Surrogate-model predictions

{"formula": "Ta2GaC(0001) [P63/mmc] on a NbIr(101) [P4/mmm] substrate", "xc": "ML-estimated r2SCAN+rVV10", "work of separation W_sep [J m⁻²]": 5.18}
{"formula": "Pd13Te3(100) [Fd-3m] on a SiC2N4(100) [Pn-3m] substrate", "xc": "ML-estimated r2SCAN+rVV10", "remark": "this method failed a lab check: work of separation", "work of separation W_sep [J m⁻²]": 0.88}
{"formula": "Fm-3m Be2C(111) on Immm Rb2PtS2(001)", "xc": "ML-estimated r2SCAN+rVV10", "work of separation W_sep [J m⁻²]": 0.26}
{"formula": "C(0001) [P63/mmc] on a CoGa(110) [Pm-3m] substrate", "xc": "ML-estimated r2SCAN+rVV10", "work of separation W_sep [J m⁻²]": 0.33}
{"formula": "Fddd SrN6(001) on P-3m1 ZrS2(0001)", "xc": "ML-estimated r2SCAN+rVV10", "work of separation W_sep [J m⁻²]": 0.16}
{"formula": "P4/mmm TiAl(001) on P21/c XeF3(10-1)", "xc": "ML-estimated r2SCAN+rVV10", "remark": "this method failed a lab check: work of separation", "work of separation W_sep [J m⁻²]": 7.43}
{"formula": "BaMoO3(100) [Pm-3m] on an Ir2Si(001) [Pnma] substrate", "xc": "ML-estimated r2SCAN+rVV10", "work of separation W_sep [J m⁻²]": 2.07}
{"formula": "Pm-3n Nb3Au(100) on I4/mcm Ir3Si(001)", "xc": "ML-estimated r2SCAN+rVV10", "work of separation W_sep [J m⁻²]": 5.57}
{"formula": "Au(110) [Fm-3m] on a V3S(101) [I-42m] substrate", "xc": "ML-estimated r2SCAN+rVV10", "work of separation W_sep [J m⁻²]": 2.94}
{"formula": "Fm-3m Co2MnSi(110) on Im-3m Ta(110)", "xc": "ML-estimated r2SCAN+rVV10", "work of separation W_sep [J m⁻²]": 4.96}
{"formula": "InBi(001) [P4/nmm] on a V3S(110) [I-42m] substrate", "xc": "ML-estimated r2SCAN+rVV10", "work of separation W_sep [J m⁻²]": 1.06}
{"formula": "W(100) [Im-3m] on a SrGa4(112) [I4/mmm] substrate", "xc": "ML-estimated r2SCAN+rVV10", "work of separation W_sep [J m⁻²]": 3.66}